Predictions of a model fitted to DFT for known or invented materials

When Si30H22Cl2MnN2O12 (P-1) is calculated with ML-r2SCAN+rVV10 shifted to the HSE06 gap, the static refractive index n(0) is 2.05.
We ran ML-r2SCAN shifted to the HSE06 gap on BaLaFeWO6 (C2) and found that its static refractive index n(0) is 2.35.
When Li12Nb3AsO16 (P213) is calculated with ML-r2SCAN shifted to the HSE06 gap, the static refractive index n(0) is 1.87.
We ran ML-r2SCAN+rVV10 shifted to the HSE06 gap on Mn2In6SnBr6Cl6 (C2/c) and found that its static refractive index n(0) is 2.32.
We ran ML-r2SCAN+rVV10 shifted to the HSE06 gap on Na2ZrIn4Se8S (Cc) and found that its static refractive index n(0) is 2.60.
When SrAg2GeTeS3 (P1) is calculated with ML-r2SCAN+rVV10 shifted to the HSE06 gap, the static refractive index n(0) is 2.65.
We ran ML-r2SCAN+rVV10 shifted to the HSE06 gap on AgGe2AsSe6 (C2/c) and found that its static refractive index n(0) is 3.24.
When Ca7Sc2O10 (P1) is calculated with ML-r2SCAN shifted to the HSE06 gap, the static refractive index n(0) is 1.85.
When KAgSiSe2S (C2/m) is calculated with ML-r2SCAN+rVV10 shifted to the HSE06 gap, the static refractive index n(0) is 2.25.
When CsRbMnCl5 (P-421m) is calculated with ML-r2SCAN+rVV10 shifted to the HSE06 gap, the static refractive index n(0) is 1.72.
When Tl3VO4 (I-42m) is calculated with ML-r2SCAN shifted to the HSE06 gap, the static refractive index n(0) is 2.32.
We ran ML-r2SCAN+rVV10 shifted to the HSE06 gap on Ba3Sn4P6 (P21/m) and found that its static refractive index n(0) is 3.12.
We ran ML-r2SCAN shifted to the HSE06 gap on S6O13 (P21/m) and found that its static refractive index n(0) is 1.73.
When SrPbSiO4 (P212121) is calculated with ML-r2SCAN shifted to the HSE06 gap, the static refractive index n(0) is 1.94.
When InAsO4 (C2/m) is calculated with ML-r2SCAN+rVV10 shifted to the HSE06 gap, the static refractive index n(0) is 1.81.
We ran ML-r2SCAN+rVV10 shifted to the HSE06 gap on RaSr2Se3 (P-3m1) and found that its static refractive index n(0) is 2.18.
When Tl3Y2ScS6 (C2/m) is calculated with ML-r2SCAN+rVV10 shifted to the HSE06 gap, the static refractive index n(0) is 2.61.
We ran ML-r2SCAN shifted to the HSE06 gap on Mg5Cr4In6Bi3O32 (C2/c) and found that its static refractive index n(0) is 2.41.
We ran ML-r2SCAN shifted to the HSE06 gap on TaO(NbO4) (Pnma) and found that its static refractive index n(0) is 1.99.
We ran ML-r2SCAN+U shifted to the HSE06 gap on Sr2VO(PO4)2 (C2/c) and found that its static refractive index n(0) is 1.74.
We ran ML-r2SCAN shifted to the HSE06 gap on K2Li3AlO4 (Ibam) and found that its static refractive index n(0) is 1.62.
When C4H14CdCl4N2 (P21/c) is calculated with ML-r2SCAN+rVV10 shifted to the HSE06 gap, the static refractive index n(0) is 1.70.
We ran ML-r2SCAN+U shifted to the HSE06 gap on Sr4CoMn2O9 (P1) and found that its static refractive index n(0) is 2.08.
When TlThF5 (Cm) is calculated with ML-r2SCAN shifted to the HSE06 gap, the static refractive index n(0) is 1.70.
When Cs4FeRuO6 (Amm2) is calculated with ML-r2SCAN+U shifted to the HSE06 gap, the static refractive index n(0) is 1.92.
We ran ML-r2SCAN shifted to the HSE06 gap on BaHgSe2 (Pca21) and found that its static refractive index n(0) is 2.60.
When MgHgGeS4 (Imma) is calculated with ML-r2SCAN shifted to the HSE06 gap, the static refractive index n(0) is 2.69.
When C24H22Br2CoN6O2 (P-1) is calculated with ML-r2SCAN+rVV10 shifted to the HSE06 gap, the static refractive index n(0) is 1.76.
We ran ML-r2SCAN shifted to the HSE06 gap on Ca2LaPaO6 (C2/m) and found that its static refractive index n(0) is 1.91.
When Ca5Zr6RuPb8O29 (Cm) is calculated with ML-r2SCAN shifted to the HSE06 gap, the static refractive index n(0) is 2.24.
When RbP (P21/c) is calculated with ML-r2SCAN shifted to the HSE06 gap, the static refractive index n(0) is 2.40.
When C8H10N6O2 (P21/c) is calculated with ML-r2SCAN+rVV10 shifted to the HSE06 gap, the static refractive index n(0) is 1.80.